- amorphous Si61Ti32Y7 oxynitride with 30% N: an ML model of a learned potential density 3.22 g/cm3
- amorphous As18Se61Te21: an ML model of a learned potential density 4.60 g/cm3
- (Sc2O3)0.361(SiO2)0.611(Al2O3)0.028 glass: an ML model of a learned potential density 3.04 g/cm3
- (Al2O3)0.509(Y2O3)0.216(SrO)0.276 glass: an ML model of a learned potential density 3.79 g/cm3
- Ge19Si6As9Te57Se9 glass (at.%): an ML model of a learned potential density 4.95 g/cm3
- amorphous Al58As26Sc16 oxide: an ML model of a learned potential density 3.37 g/cm3
- (La2O3)0.456(Al2O3)0.298(SiO2)0.246 glass: an ML model of a learned potential density 4.81 g/cm3
- Te0.51Al0.49O1.32N0.29 glass: an ML model of a learned potential density 4.14 g/cm3
- (SiO2)0.718(Y2O3)0.147(Al2O3)0.135 glass: an ML model of a learned potential density 3.03 g/cm3
- Ge8Sb7S85 glass (at.%): an ML model of a learned potential density 2.44 g/cm3
- amorphous Sb10As14Te50Se26: an ML model of a learned potential density 5.36 g/cm3
- Si60Sb29S11 glass (at.%): an ML model of a learned potential density 4.07 g/cm3
- amorphous C26Ga74: an ML model of a learned potential density 4.52 g/cm3
- (SiO2)0.765(La2O3)0.148(Y2O3)0.086 glass: an ML model of a learned potential density 3.74 g/cm3
- (SiO2)0.773(Ta2O5)0.184(La2O3)0.043 glass: an ML model of a learned potential density 3.96 g/cm3
- Si12As11Te21Se56 glass (at.%): an ML model of a learned potential density 4.18 g/cm3
- amorphous La49Si29Al22 oxynitride with 20% N: an ML model of a learned potential density 4.81 g/cm3
- Te0.55Sc0.25Ta0.2O1.32N0.44 glass: an ML model of a learned potential density 5.26 g/cm3
- Sr0.43Si0.33La0.24O0.95N0.33 glass: an ML model of a learned potential density 4.49 g/cm3
- Si0.9Mg0.1O1.58N0.22 glass: an ML model of a learned potential density 2.38 g/cm3
- amorphous Si69Sc13Mg11Ta7 oxynitride with 23% N: an ML model of a learned potential density 3.15 g/cm3
- Ge13Si6Te40Se41 glass (at.%): an ML model of a learned potential density 4.56 g/cm3
- (MgO)0.555(SiO2)0.398(Sc2O3)0.047 glass: an ML model of a learned potential density 2.83 g/cm3
- Ga60Ge13As12Sb15 glass (at.%): an ML model of a learned potential density 5.04 g/cm3